Estimated by a model fitted to DFT

[ML-predicted r2SCAN+rVV10] Fm-3m TiN(100) on Fm-3m GdSb(100): work of separation = 1.61 J/m²
[ML-predicted r2SCAN+rVV10] Ti₃Se₄(101̄0)/Hf(0001): work of separation = 2.32 J/m²
[ML-predicted r2SCAN+rVV10] Ge(100)/SrO(100): work of separation = 0.72 J/m²
[ML-predicted r2SCAN+rVV10] zinc-blende BN(100)/NaN₃(011̄2): work of separation = 1.21 J/m²
[ML-predicted r2SCAN+rVV10] Tm(0001)/ZrW₂(111): work of separation = 3.91 J/m²
[ML-predicted r2SCAN+rVV10] Pnma PdGe(101) on Pnma PtSi(101): work of separation = 3.16 J/m²
[ML-predicted r2SCAN+rVV10] V₃B₂(201)/Cu₃TaSe₄(110) (remark: this method failed a lab check: work of separation): work of separation = 2.06 J/m²
[ML-predicted r2SCAN+rVV10] Ti₃B₄(001)/MgB₄(001) (remark: this method failed a lab check: work of separation): work of separation = 3.04 J/m²